Values estimated by a neural network for possibly hypothetical materials (not simulated directly)

When a cubic RuAl(111)/orthorhombic MgTe2O5(010) stack is calculated with ML-r2SCAN+rVV10 with HSE06 band edges (remark: this method failed a lab check), the φ_Bn is 1.91 eV. We ran ML-r2SCAN+rVV10 with HSE06 band edges on a 3C-Ag(100)/tetragonal RbN3(100) stack (remark: this method failed a lab check) and found that its φ_Bn is 2.48 eV. We ran ML-PBEsol on Zn3Co6Ge (C2/m, monoclinic) and found that its shear modulus of elasticity is 73 GPa. We ran ML-r2SCAN on amorphous HfSiO4 with a HfTa overlayer (remark: a learned potential made the glass; this method failed a lab check) and found that its metal gate effective work function is 3.97 eV. When the interface of Ga0.6875In0.3125As with Al0.75In0.25As (substrate: InP(110)) is calculated with ML-HSE06 with spin–orbit coupling (remark: this method failed a lab check), the barrier height for electrons going from In0.3125Ga0.6875As to In0.25Al0.75As is 0.82 eV. We ran ML-r2SCAN+rVV10 on CuAu(101) bonded to FeB-structured TiB(101) (remark: this method failed a lab check) and found that its separation work is 3.11 J/m^2. We ran ML-r2SCAN on Sr2CdWO6 (P21/c, monoclinic) and found that its effective mass of electrons is 2.17 m_e. When W2B on Si(110) is calculated with ML-r2SCAN with HSE06 band edges (remark: this method failed a lab check), the φ_Bn is 0.47 eV. We ran ML-r2SCAN with HSE06's shift on a-Hf–Si–Zr–O–N (26.4 at.% Hf, 4.6 at.% Si, 4.2 at.% Zr, 53.8 at.% O and 11 at.% N) (remark: a learned potential made the glass; this method failed a lab check) and found that its predicted Tauc band gap is 4.12 eV. We ran ML-r2SCAN with HSE06's shift on a-ZrGeTe (atomic ratio Zr:Ge:Te = 28:29:43) (remark: a learned potential made the glass; this method failed a lab check) and found that its predicted Tauc band gap is 1.25 eV. When V_Sn× in Dy5NpSn4B4 (Cmmm, orthorhombic) (Sn-rich) is calculated with ML-r2SCAN, the E_form is 2.12 eV. When a neutral Pr vacancy in Li3PrBi2 (P-3m1) (Pr-rich) is calculated with ML-r2SCAN, the E_form is 3.83 eV. When a cubic KMgF3(100)/rhombohedral CuInO2(01-12) junction is calculated with ML-r2SCAN+rVV10 with HSE06 band edges, the barrier height for holes going from KMgF3 to CuInO2 is -4.65 eV. When NaNbO3 (R-3) is calculated with ML-optB86b-vdW, the predicted bandgap energy is 4.14 eV. When P-43m Cu3NbS4(100) on Pa-3 RuSe2(100) is calculated with ML-r2SCAN+rVV10 with HSE06 band edges, the barrier height for holes going from Cu3NbS4 to RuSe2 is -0.22 eV. We ran ML-r2SCAN on Fe3Pd3Pt2 (Cmmm, orthorhombic) and found that its intraband plasma frequency is 5.25 eV. When NaSb3F10 (P63, hexagonal) is calculated with ML-HSE06, the predicted bandgap energy is 6.28 eV. We ran ML-PBEsol on Na3Zr12Si8O8 (R-3m, rhombohedral) and found that its shear modulus of elasticity is 56 GPa. We ran ML-r2SCAN with HSE06 band edges on Al_P in BaAu2P4 (Fddd, orthorhombic) (in the growth that favours it most) (remark: further charges may be stable) and found that its defect formation energy with E_F halfway between the VBM and CBM is 1.57 eV. We ran ML-r2SCAN+rVV10 on CsNi27Pb9Te18 (P-6m2) and found that its predicted bandgap energy is 0.00 eV. When Re(0001) bonded to BaO-terminated cubic perovskite-structured BaZrO3(001) is calculated with ML-r2SCAN+rVV10 with HSE06 band edges, the φ_Bn is 1.52 eV. We ran ML-r2SCAN with HSE06 band edges on Li_Y in YMoO4 (P-1, triclinic) (remark: further charges may be stable) and found that its acceptor level (0/−) above E_v is 1.00 eV. When TlSrMnTaO6 (F-43m) is calculated with ML-HSE06, the predicted bandgap energy is 2.33 eV. When N on Se's site in Rb2Pd3Se4 (Fddd) is calculated with ML-r2SCAN+rVV10 with HSE06 band edges (remark: further charges may be stable), the acceptor level (0/−) above E_v is 1.08 eV. We ran ML-r2SCAN on AgSbF6 (R-3, rhombohedral) and found that its bulk modulus K is 15.6 GPa. When Ba24Zn3Pd4Rh6 (Pca21, orthorhombic) is calculated with ML-r2SCAN, the enthalpy of formation is -0.27 eV per atom. When a-Sn18.9Zr9In4.5Ga2.1O65.6 is calculated with ML-r2SCAN+rVV10 (remark: a learned potential made the glass), the ΔE_form is -2.27 eV per atom. When Li2O2 (P-6m2, hexagonal) is calculated with ML-r2SCAN, the hole effective mass is 2.31 m_e. We ran ML-r2SCAN on the Ti3InC(100) surface (Pm-3m, cubic) and found that its ΔE_CO* (r2SCAN) is -3.60 eV. We ran ML-r2SCAN+U on MoGeO3 (R-3, rhombohedral) (remark: without LO-TO splitting) and found that its highest-frequency Γ mode without LO–TO splitting is 712 cm-1. When the ScAu/SiGe(110) contact is calculated with ML-r2SCAN with HSE06 band edges (remark: this method failed a lab check), the φ_Bn is 0.52 eV. When LiLu3Tl2O6 (R-3m, rhombohedral) (at 300 K) is calculated with ML-r2SCAN+rVV10, the isotopically pure lattice thermal conductivity is 2.70 W/m-K.